Rough figures, taken from calculations and perturbed at random.

The table lists the approximate r2SCAN meta-GGA association energy (N_{O}[-1] + Vac_{Ga}[-3] ⇌ (N_{O}–Vac_{Ga})[-4], positive = bound) for the complex formed by a vacant Ga site and a N-on-O substitution in monoclinic gallia (remark: N_O–v_Ga(-4) may not be converged; N_O–v_Ga can rearrange into a lower defect; v_Ga can rearrange into a lower defect) as -1.00 eV.
Modelling Li on Al's site next to a vacancy of N in wurtzite AlN (P63mc) with approximate HSE06 hybrid DFT, one finds that the association energy (neutral pair from neutral constituents, positive = bound) is 5.74 eV.
When the complex formed by a N-on-O substitution and a C-on-O substitution in quartz (silicon dioxide) (P3221) (remark: C_O–N_O(-1) has rearranged away from the named sites; C_O–N_O(-1) may not be converged) is treated with approximate PBE0, the ε(0/-1) − Ev is about 5.51 eV.
When Al on Hf's site next to Mg on Hf's site in monoclinic HfO2 (P21/c) (remark: the host may rearrange around Al_Hf–Mg_Hf(0); the host may rearrange around Al_Hf–Mg_Hf(-1)) is treated with approximate r2SCAN meta-GGA, the ε(0/-1) − Ev is -0.12 eV.
The approximate r2SCAN meta-GGA result for the minimum computed energy of the pair at 5.67 Å relative to the pair at its shortest separation (total charge +3) of the complex formed by a Si-on-Ga substitution and an As antisite on the Ga site in gallium(III) arsenide is -0.10 eV.
The valence band step from BiTeCl to MoTe2 obtained with approximate r2SCAN+rVV10 with HSE06 band edges for BiTeCl/MoTe2 bilayer (remark: unreliable, as it has next to no gap; this method failed a lab check: barrier for holes) is 1.93 eV.
Based on approximate HSE06 hybrid DFT, the association energy (neutral pair from neutral constituents, positive = bound) for the complex formed by a W-on-Hf substitution and a Lu-on-Hf substitution in monoclinic hafnium dioxide (P21/c) is estimated at 2.99 eV.
System: C on N's site next to Sc on Ga's site in wurtzite GaN (P63mc); functional: approximate HSE06 hybrid DFT; association energy (neutral pair from neutral constituents, positive = bound): about -0.06 eV.
